Surrogate-model predictions

formula, theory, remark, interfacial work of separation [J/m2]
Fe(110) on Mo2N(100) (anti-anatase structure), surrogate r2SCAN+rVV10, "this method has passed no lab check, and failed one on pairs that react", 4.1
Fd-3m MgCu2(111) on F-43m AlSb(111)B, surrogate r2SCAN+rVV10, this method failed a lab check: work of separation, 1.9
Ni₃Si(110)/Nb₃Al₂C(100) interface, surrogate r2SCAN+rVV10, -, 4.8
TaN(112̄0) (P6̄m2)/Sc₂C(0001) interface, surrogate r2SCAN+rVV10, -, 3.3
Al(110)/InAs(110) interface, surrogate r2SCAN+rVV10, this method failed a lab check: work of separation, 1
bcc W(110)/Ca₄As₂O(103) interface, surrogate r2SCAN+rVV10, this method failed a lab check: work of separation, 2.4
InTe(111)/HfB₁₂(100) interface, surrogate r2SCAN+rVV10, -, 1.5
RbDyO₂(0001)/SrCaSn(100) interface, surrogate r2SCAN+rVV10, -, 0.7
NbFeSb(110)/AlWO₄(201̄) interface, surrogate r2SCAN+rVV10, -, 1.1
Pm-3m YZn(100) on P63/mmc NiSb(10-11), surrogate r2SCAN+rVV10, -, 3.2
HfB₂(101̄1)/Nb₃Ge(110) interface, surrogate r2SCAN+rVV10, -, 4.4
Pm-3m Fe4N(110) on Pcca BiGaO3(100), surrogate r2SCAN+rVV10, this method failed a lab check: work of separation, 2.3
Al(001)–ZrO₂(111) (baddeleyite type) interface, surrogate r2SCAN+rVV10, this method failed a lab check: a work of adhesion's change between two substrates, 1.1
AuSn(101̄1)/NiF₂(100) interface, surrogate r2SCAN+rVV10, this method failed a lab check: work of separation, 0.5
Na₃P(0001)/Sr₄As₂O(101) interface, surrogate r2SCAN+rVV10, -, 0.8
P42/mnm TaO2(100) on F-43m LiZnN(100), surrogate r2SCAN+rVV10, this method failed a lab check: work of separation, 0.9
ZrRh₃(111)/LaZn₅(0001) interface, surrogate r2SCAN+rVV10, -, 3.9
Ta₃AlC₂(0001)/SrPd₅(0001) interface, surrogate r2SCAN+rVV10, -, 5.3
SnO(001)/CaHCl(001) interface, surrogate r2SCAN+rVV10, -, 0.3
Si(100)/CdP₂(110) interface, surrogate r2SCAN+rVV10, -, 1.5
Nb₅Te₄(100)/Zr₃AlN(001) interface, surrogate r2SCAN+rVV10, -, 1
Tl(101̄0)/Hf(101̄0) interface, surrogate r2SCAN+rVV10, -, 2.1
Ti₃AlC₂(0001)/NaMgF₃(010) interface, surrogate r2SCAN+rVV10, this method failed a lab check: work of separation, 1.1
LaRh₂(100)/CoPt(101) interface, surrogate r2SCAN+rVV10, -, 3.2